A fitted model's guesses:

Compound; Space group; Method; 11 component of the elastic stiffness tensor in Voigt notation [GPa]
Pb5Pr8Zn4O21; I4/m, #87; ML-r²SCAN; 161
La4Sc5; I4/mmm, #139; ML-r²SCAN; 71
La10HfNb2N9F5; Imm2, #44; ML-r²SCAN; 210
Sr2Mg2Co4SbAs; P3m1, #156; ML-r²SCAN; 131
SrCaNi2Ti4; Amm2; ML-r²SCAN; 117
YSc4Mg15; P4/mmm; ML-r²SCAN; 64
Ba3TaInCO9; Amm2, #38; ML-r²SCAN; 210
Na2Sc6Zn9HgSb3; C2, #5; ML-r²SCAN; 122